Machine-learning estimates, not calculations

compound  functional  remark  work per unit area to separate the interface into two free surfaces [J m⁻²]
cubic NiAl(110) grown on monoclinic Li3TaO4(001)  ML-r2SCAN+rVV10  this method failed a lab check: work of separation  1.03
Im-3m Nb(110) on C2/m MgV2O6(10-1)  ML-r2SCAN+rVV10  this method failed a lab check: work of separation  3.13